Neural-network predictions for real and hypothetical materials:

When monolayer BiOBr on TiS2 is calculated with ML-r²SCAN+rVV10 with HSE06 band edges (remark: this method failed a lab check), the φBn is 1.1 eV. When 1L-BiOCl supported on Mo(110) is calculated with ML-r²SCAN+rVV10 with HSE06 band edges (remark: this method failed a lab check), the φBn is -0.4 eV. When monolayer arsenene on Pb(111) is calculated with ML-r²SCAN+rVV10 with HSE06 band edges (remark: this method failed a lab check), the φBn is 0.6 eV. When 1L-BiOBr supported on PtTe is calculated with ML-r²SCAN+rVV10 with HSE06 band edges (remark: this method failed a lab check), the φBn is 0.0 eV. We ran ML-r²SCAN+rVV10 with HSE06 band edges on 1L-GaTe supported on ZrC(100) (remark: this method failed a lab check) and found that its φBn is 0.5 eV. When 1L-antimonene supported on Cr(110) is calculated with ML-r²SCAN+rVV10 with HSE06 band edges (remark: this method failed a lab check), the φBn is 0.8 eV. When 1L-α-In2Se3 (octahedral In down) supported on Ir(110) is calculated with ML-r²SCAN+rVV10 with HSE06 band edges (remark: this method failed a lab check), the φBn is -0.3 eV. We ran ML-r²SCAN+rVV10 with HSE06 band edges on monolayer α-In2Se3 (octahedral In down) on Fe(100) (remark: this method failed a lab check) and found that its φBn is 0.0 eV. When monolayer arsenene on Y(10-10) is calculated with ML-r²SCAN+rVV10 with HSE06 band edges (remark: this method failed a lab check), the φBn is 1.3 eV. We ran ML-r²SCAN+rVV10 with HSE06 band edges on 1L-phosphorene supported on Rh(110) (remark: this method failed a lab check) and found that its φBn is 0.6 eV. When 1L-MoTe2 supported on Pb(100) is calculated with ML-r²SCAN+rVV10 with HSE06 band edges (remark: this method failed a lab check), the φBn is 0.5 eV. We ran ML-r²SCAN+rVV10 with HSE06 band edges on 1L-HfSe2 supported on ZrSiSe (remark: this method failed a lab check) and found that its φBn is 0.3 eV. When 1L-HfS2 supported on NbC(100) is calculated with ML-r²SCAN+rVV10 with HSE06 band edges (remark: this method failed a lab check), the φBn is 0.3 eV. When 1L-PdS2 supported on V(110) is calculated with ML-r²SCAN+rVV10 with HSE06 band edges (remark: this method failed a lab check), the φBn is 1.3 eV. We ran ML-r²SCAN+rVV10 with HSE06 band edges on monolayer phosphorene on Pd(111) (remark: this method failed a lab check) and found that its φBn is 0.5 eV. We ran ML-r²SCAN+rVV10 with HSE06 band edges on 1L-WSSe (Se side down) supported on TiN(100) (remark: this method failed a lab check) and found that its φBn is 0.3 eV. We ran ML-r²SCAN+rVV10 with HSE06 band edges on 1L-ZrNCl supported on CoSi2(110) (remark: this method failed a lab check) and found that its φBn is 0.3 eV. We ran ML-r²SCAN+rVV10 with HSE06 band edges on 1L-PtSe2 supported on Cu3Au(111) (remark: this method failed a lab check) and found that its φBn is 0.9 eV. When 1L-WSSe (S side down) supported on Ti2CCl2 is calculated with ML-r²SCAN+rVV10 with HSE06 band edges (remark: this method failed a lab check), the φBn is 0.7 eV. We ran ML-r²SCAN+rVV10 with HSE06 band edges on monolayer SnSe on Cu(110) (remark: this method failed a lab check) and found that its φBn is 0.6 eV. When 1L-MoS2 supported on Ti2CCl2 is calculated with ML-r²SCAN+rVV10 with HSE06 band edges (remark: this method failed a lab check), the φBn is 0.6 eV. We ran ML-r²SCAN+rVV10 with HSE06 band edges on 1L-PtSe2 supported on IrO2(110) (remark: this method failed a lab check) and found that its φBn is 1.1 eV. When 1L-WSe2 supported on Ni(111) is calculated with ML-r²SCAN+rVV10 with HSE06 band edges (remark: this method failed a lab check), the φBn is 0.8 eV. We ran ML-r²SCAN+rVV10 with HSE06 band edges on monolayer α-In2Se3 (octahedral In down) on VN(100) (remark: this method failed a lab check) and found that its φBn is -0.5 eV. We ran ML-r²SCAN+rVV10 with HSE06 band edges on 1L-WSSe (S side down) supported on NbN(100) (remark: this method failed a lab check) and found that its φBn is 0.3 eV. When 1L-SnO supported on Sn(101) is calculated with ML-r²SCAN+rVV10 with HSE06 band edges (remark: this method failed a lab check), the φBn is 1.8 eV. We ran ML-r²SCAN+rVV10 with HSE06 band edges on 1L-MoSi2N4 supported on RuO2(110) (remark: this method failed a lab check) and found that its φBn is 1.5 eV. When monolayer GeSe on TiSe2 is calculated with ML-r²SCAN+rVV10 with HSE06 band edges (remark: this method failed a lab check), the φBn is 1.8 eV. We ran ML-r²SCAN+rVV10 with HSE06 band edges on 1L-GeSe supported on PdBi2 (remark: this method failed a lab check) and found that its φBn is 0.7 eV. We ran ML-r²SCAN+rVV10 with HSE06 band edges on 1L-SnS2 supported on Td-MoTe2 (remark: this method failed a lab check) and found that its φBn is 0.3 eV. When monolayer WSSe (Se side down) on Cu(110) is calculated with ML-r²SCAN+rVV10 with HSE06 band edges (remark: this method failed a lab check), the φBn is 0.8 eV. When 1L-GaTe supported on NiSi2(110) is calculated with ML-r²SCAN+rVV10 with HSE06 band edges (remark: this method failed a lab check), the φBn is 0.9 eV.